Estimates, from a fitted model

# ML-estimated E_g [eV]; ML-estimated mean atomic volume [Å³ per atom]; ML-estimated thermal conductivity [W/(m K)]
ScPrK2N2O7: 3.4 14.68 1.70
HfS0.2Se1.8: 1.2 24.6 3.73
AgLuAs2S7: 1.9 22.2 0.94
Sn2GeBi2Te6: 0.23 31.4 0.56
In0.1B0.9N: 4.4 9.22 18.7
La4CGe2S12: 2.9 23.2 1.12
K6Ta2.91Nb1.09S22: 1.9 25.3 0.99
Gd0.94V0.06N: 1.3 15.17 5.2
Na0.5YbAg0.5As2O7: 3.2 13.73 2.77
Hg0.92Mn0.08S: 1.6 24.1 0.82
trigonal AsN2Tm2 (No. 164): 1.0 16.63 7.3
Nb0.16V1.84O5: 2.2 13.19 2.82
Ga0.832In0.168As0.1Sb0.9: 0.56 28.8 5.4
Rb3B6H12S4Br: 5.2 15.01 1.27
CsDyGeS4: 3.2 27.5 1.05
P2H18C6BrN: 5.4 10.30 2.06
Al1.95Ga0.05ZnS4: 3.6 18.02 3.82
TiO1.96Se0.04: 2.9 10.99 5.7
Hg2CaSO6: 3.7 14.20 1.60
MoRh0.02O2.98: 2.4 13.35 5.1
LiGa(GeO3)2: 5.3 10.93 5.7
Al1.6Gd0.4O3: 6.9 11.30 4.69
K6CaMgHgN4: 1.2 22.9 1.38
AsOI: 2.5 25.3 2.01
triclinic Na2SiS3 (No. 2): 3.6 22.6 1.44
SrBaHgWO6: 3.2 14.76 1.18
orthorhombic TlScO3 (No. 62): 2.8 12.33 3.97
CeOBiSe2: 0.40 23.7 0.82
Mo0.99Re0.01Se2: 1.4 20.1 29.2
Rb2HgSe2: 2.6 36.0 0.69
rhombohedral RbZn2Sb0.03B0.97Cl2O3 (No. 155): 6.2 21.5 2.13
Ba0.9Sr0.1Al2B2O7: 6.1 14.49 3.68